The numbers that follow are not calculations or measurements: all are machine-learned estimates of what the specified method would give. Some random noise has been added.

The table lists the estimated HSE06 complex binding energy (sum of the two neutral formation energies minus that of the neutral pair) for the Ag interstitial in the first coordination shell of P at a site normally held by O in tetragonal SrTiO3 as 2.8 eV.
Estimated r2SCAN | a single Cr interstitial at the interface of amorphous La0.8Si0.2O1.6 on Si(001) (remark: an idealized interface; a learned potential made the glass) | bulk-to-interface segregation energy | about -0.4 eV
Checked the estimated r2SCAN+rVV10 work of separation after relaxation for an overlayer of Pd(001) on tetragonal zirconia-type ZrO2(101) with Cl impurities at 3.3e14 cm⁻² at the buried interface (remark: this method failed a lab check: a work of adhesion's change between two substrates) and got about 0.4 J/m².
For the defect-pair binding energy for a defect pair in silicon with the Zr_i defect next to As at a site normally held by Si (remark: all defects neutral), the estimated HSE06 value is 0.7 eV.
We consider the 1NN complex of Hf at an interstitial site with the Nb interstitial in Si, for which the estimated HSE06 binding energy (cost of moving the two defects far apart, all species neutral) is about 1.6 eV.
The segregation energy (negative when the best interface site is more stable than a site inside the semiconductor) for Te at a site normally held by Si located at the Si(111)/TiB2 boundary (remark: an idealized interface), according to estimated r2SCAN, is -1.86 eV.
We report the estimated r2SCAN+rVV10 interfacial work of separation for Cu(111) on La2SiO5(100) (X1 oxyorthosilicate structure) with 7.6 atoms/nm² of C between them (remark: this method failed a lab check: a work of adhesion's change between two substrates) as 0.63 J/m2.
According to estimated r2SCAN+rVV10, the relaxed work of separation (impurity left on the energetically preferred surface) for CrB-type NbB(111) covered first with H impurities at 6.5e14 cm⁻² and then with RuAl(110) (remark: this method has passed no lab check, and failed one on pairs that react) equals 3.30 J/m².
Next is a layer of Ir(111) on a substrate of LaPO4(001) (monazite structure) with 8.7e14 atoms/cm² of B sandwiched between them (remark: this method failed a lab check: a work of adhesion's change between two substrates), where estimated r2SCAN+rVV10 puts the relaxed work of separation at 0.91 J/m2.
In the case of the Sn-on-Si substitution at the boundary between Si(001) and a film of amorphous Al2Ti2O7 (remark: an idealized interface; a learned potential made the glass), the minimum segregation energy (interface minus semiconductor interior, at the most favourable site) from estimated r2SCAN is about -0.4 eV.
With the estimated r2SCAN functional, the interface segregation energy for a single Sn atom replacing Si at an interface site in the NbIr/SiGe(001) stack (remark: an idealized interface) works out to 0.0 eV.
For the relaxed separation work of the La(001)/anti-CdI2-type Nb2C(01-11) stack with Cl at a dose of 5.6e14 cm^-2 between the layers (remark: not checked against measurements), estimated r2SCAN yields about 1.22 J/m2.
Using estimated r2SCAN, we find that the energy of segregation (dopant at the optimal interface site minus dopant in the semiconductor) for an extra Al atom between lattice sites at an interface site in the ZrGe2/Si(001) stack (remark: an idealized interface) is about -1.7 eV.
If estimated HSE06 is used for a pair of adjacent defects in SiGe (F-43m) comprising interstitial Co and the Pt-on-Si substitution, the resulting binding energy (neutral pair relative to its separate neutral parts, positive if bound) is 1.8 eV.
The estimated r2SCAN value of the film-substrate work of separation (including relaxation, with the impurity remaining on the surface where it is more stable) for Cu(001) on C40-type TaSi2(0001) with 2.5 C atoms per square nanometre where the two meet (remark: not checked against measurements) is about 2.59 J/m2.
In the case of an overlayer of In(101) on SrO(001) (rock salt structure) with a sheet density of 2.5e14 N atoms per cm² at the buried interface (remark: not checked against measurements), the relaxed separation work from estimated r2SCAN is about 0.3 J/m².
We report the estimated r2SCAN relaxed work of separation (cost per unit area of detaching the film, with the impurity on the more favourable face) for Ru-ended RuSi(111) (caesium chloride structure) coated with CuAu(101), with F at 2.9 atoms per nm² at the boundary (remark: not checked against measurements) as 1.49 J/m2.
According to estimated HSE06, the pair dissociation energy (energy needed to split the neutral pair into isolated neutral defects) for an extra Al atom between lattice sites and substitutional Se on the O site on neighbouring sites in MgO (Fm-3m) equals 0.65 eV.
